1. CsKAgTeBr [Cmc21]: ML-r2SCAN and r2SCAN+rVV10 optical index n 2.1
2. InPbRbTe3 [Cmcm, No. 63]: ML-DFT-HSE06 optical index n 2.9